Calculated results with some random noise added

| formula | symmetry | system | method | remark | result |
|---|---|---|---|---|---|
| zinc-blende AlAs | F-43m | nearest-neighbour configuration of the V_Al defect and the Si_Al substitutional defect | approximate HSE06 | Si_Al–v_Al can rearrange into a lower defect | E(-1/-2) − E_VBM 1.1 eV |
| 4H-SiC | - | Ga_Si-V_Si complex | approximate HSE06 | Ga_Si–v_Si can rearrange into a lower defect | thermodynamic charge transition level (-2/-3) from the valence band 2.12 eV |
| wurtzite GaN | - | As_N-F_i pair | approximate HSE06 | the host may rearrange around As_N–F_i(+1); As_N–F_i can rearrange into a lower defect; the host may rearrange around As_N–F_i(+3) | E(+3/+1) − E_VBM 1.03 eV |
| α-Al2O3 | R-3c | nearest-neighbor pair of Y replacing an Al atom and substitutional Ge on the Al sublattice | approximate HSE06 | Ge_Al–Y_Al(-3) may not be converged; some electrons of Ge_Al–Y_Al(-3) may be the host's own | -1/-3 thermodynamic level (from VBM) 7.45 eV |